A fitted model's guesses for possibly hypothetical materials (not first-principles results)

formula; space group; case; theory; remark; (+1/0) defect level above the top of the valence band [eV]
molybdenum sulfide selenide; P6₃mc; S-site F (F_S); ML-HSE06; further charges may be stable; 0.5
Rh2O3(II)-type gallium(III) oxide; -; O-site F (F_O); ML-HSE06; further charges may be stable; 4.4
lithium orthotantalate; I-43m; O vacancy (V_O); ML-DD-RSH-CAM; further charges may be stable; 5.8
wurtzite-stannite Cu₂CdSiSe₄; -; Cu-site Mg (Mg_Cu); ML-r2SCAN with HSE06 band edges; further charges may be stable; 1.6
isokite (CaMg(PO₄)F); -; P-site Se (Se_P); ML-r2SCAN with HSE06 band edges; further charges may be stable; 4.3
magnesium orthovanadate; R-3m; antisite vanadium on the Mg sublattice; ML-r2SCAN with HSE06 band edges; further charges may be stable; 3.4
Sr₂OS; P4/nmm; O interstitial (Oᵢ); ML-r2SCAN with HSE06 band edges; further charges may be stable; 0.5
Sr₃As₄S₉; Pna2₁; antisite S on the As sublattice (S_As); ML-r2SCAN+rVV10 with HSE06 band edges; further charges may be stable; 0.8
Zn₃OS₂; Fdd2; O interstitial (Oᵢ); ML-r2SCAN+rVV10 with HSE06 band edges; further charges may be stable; 0.5
(H3O)SbF6; I213; Sb on F's site; ML-HSE06; further charges may be stable; 4.5
silver metavanadate; Cm; vanadium-site Sn (Sn_V); ML-r2SCAN with HSE06 band edges; further charges may be stable; 0.6
lithium phosphate; Pmn2₁; Li-site Mg (Mg_Li); ML-HSE06; further charges may be stable; 7.4